Approximate values from a learned model.

| Crystal | Symmetry | System | Functional | Remark | Result |
|---|---|---|---|---|---|
| Cu2SnO4 | Cmmm | - | ML-r²SCAN | - | static dielectric constant 10.3 |
| Ba2CaTe3 | P-3m1, no. 164 | Y(Ba) defect, under the most favorable growth conditions for the defect | ML-r2SCAN+rVV10 with HSE06 band edges | further charges may be stable | formation energy with Fermi level in mid gap -0.64 eV |
| MoSe2 | P63/mmc, no. 194 | N(Se) defect | an ML model of the study of a defect (r2SCAN+rVV10, against HSE06's band edges) | further charges may be stable | defect's formation energy in mid-gap, under the growth that favours it 1.11 eV |
| β-Al0.25In0.5Ga1.25O3/β-(Al0.125Ga0.875)2O3 heterostructure, coherently strained to (001)-oriented β-Ga2O3 | - | - | an ML model of a dielectric-dependent hybrid with spin–orbit coupling | this method failed a lab check | electron barrier from the first layer into the second 0.39 eV |
| In0.1875Ga0.8125As0.6875Sb0.3125/AlAsSb (Sb content 37.5%) heterostructure, coherently strained to (110)-oriented InP | - | - | ML-HSE06 with spin–orbit coupling | this method failed a lab check | hole barrier from the first layer into the second 0.42 eV |
| Be2NH | R-3m | N vacancy | ML-r2SCAN with HSE06 band edges | further charges may be stable | transition level above valence band (+1/0) 3.77 eV |
| In (101) deposited on Ga-terminated Ti2GaC (0001) (211 MAX structure) | - | - | ML-r2SCAN+rVV10 | this method failed a lab check | work of separation 1.55 J/m² |
| Ba2PtTiO6 | Fm-3m | at 300 K | ML-r²SCAN | - | isotopically pure lattice thermal conductivity 8.4 W/(m K) |
| VCo2B2O6 | Pmm2, no. 25 | - | ML-r2SCAN+rVV10 | - | shear modulus 61 GPa |
| NbRh3 on ZnSe(001) | - | - | ML-r²SCAN | - | interface energy 1.09 J/m² |
| Mg2CoSi2O7 | P-421m | (110) surface, from the bulk band edges | ML-r2SCAN+U | - | ionization potential 6.21 eV |
| La3MnAl7Ga2Co4 | Cmc21 | (110) surface | ML-r²SCAN | - | adsorption energy of CO by r2SCAN -2.08 eV |